Rough figures, taken from calculations and perturbed at random.

Approximate DFT-HSE06 | the C$_{\mathrm{S}}$–Mo$_{\mathrm{W}}$ complex in 2H-WS$_2$ (No. 194) | binding energy E$_b$ (neutral pair from neutral constituents, energy cost of separating the pair) | 0.13 eV
Result for the C$_{\mathrm{Si}}$–H$_{\mathrm{i}}$ complex in Si-I, approximate DFT-HSE06 level, binding energy E$_b$ (neutral pair from neutral constituents, energy cost of separating the pair): 1.45 eV.
The approximate DFT-HSE06 data give the binding energy E$_b$ (neutral pair from neutral constituents, energy cost of separating the pair) for the Be$_{\mathrm{In}}$–S$_{\mathrm{P}}$ complex in zinc-blende InP (No. 216) as about 2.3 eV.
Evaluating the binding energy E$_b$ (neutral pair from neutral constituents, energy cost of separating the pair) for the C$_{\mathrm{i}}$–C$_{\mathrm{i}}$ complex in diamond (C) with approximate DFT-HSE06 gives 6.81 eV.
At the approximate DFT-HSE06 level, the binding energy E$_b$ (neutral pair from neutral constituents, energy cost of separating the pair) for the Ga$_{\mathrm{Si}}$–S$_{\mathrm{Si}}$ complex in diamond cubic Si (No. 227) is about 1.9 eV.
Evaluating the binding energy E$_b$ (neutral pair from neutral constituents, energy cost of separating the pair) for the F$_{\mathrm{O}}$–Si$_{\mathrm{Hf}}$ complex in monoclinic ZrHfO$_4$ (No. 7, an ordered alloy) with approximate DFT-HSE06 gives 0.55 eV.
Based on approximate DFT-HSE06, the binding energy E$_b$ (neutral pair from neutral constituents, energy cost of separating the pair) for the Li$_{\mathrm{Ga}}$–N$_{\mathrm{O}}$ complex in monoclinic Ga$_2$O$_3$ is estimated at about 1.86 eV.
The table lists the approximate DFT-HSE06 binding energy E$_b$ (neutral pair from neutral constituents, energy cost of separating the pair) for the Hf$_{\mathrm{Y}}$–V$_{\mathrm{O}}$ complex in cubic Y$_2$O$_3$ (No. 206) as about 0.23 eV.
For a system consisting of the S$_{\mathrm{As}}$–S$_{\mathrm{As}}$ complex in CuAu-I ordered GaInAs$_2$ (No. 115, an ordered alloy), the approximate DFT-HSE06 binding energy E$_b$ (neutral pair from neutral constituents, energy cost of separating the pair) is -0.1 eV.
In approximate DFT-HSE06, the binding energy E$_b$ (neutral pair from neutral constituents, energy cost of separating the pair) associated with the In$_{\mathrm{Zn}}$–Sn$_{\mathrm{Zn}}$ complex in B4 ZnO is about 0.01 eV.
What does approximate DFT-HSE06 give for the binding energy E$_b$ (neutral pair from neutral constituents, energy cost of separating the pair) of the Te$_{\mathrm{Si}}$–Cl$_{\mathrm{i}}$ complex in diamond cubic Si? 0.9 eV.
We consider Hf on Al's site next to a vacancy of La in rhombohedral LaAlO3 (R-3c) (remark: the host may rearrange around Hf_Al–v_La(0)), for which the approximate DFT-HSE06 binding energy E$_b$ (neutral pair from neutral constituents, energy cost of separating the pair) is about 5.57 eV.
The table lists the approximate DFT-HSE06 binding energy E$_b$ (neutral pair from neutral constituents, energy cost of separating the pair) for C on Ga's site next to F on N's site in wurtzite GaN (P63mc) as about 1.5 eV.
The approximate DFT-HSE06 data give the binding energy E$_b$ (neutral pair from neutral constituents, energy cost of separating the pair) for the S$_{\mathrm{Si}}$–S$_{\mathrm{Si}}$ complex in c-Si as 2.3 eV.
Density functional theory with approximate DFT-HSE06 puts the binding energy E$_b$ (neutral pair from neutral constituents, energy cost of separating the pair) for the O$_{\mathrm{P}}$–Zn$_{\mathrm{In}}$ complex in zinc-blende InP at 1.96 eV.
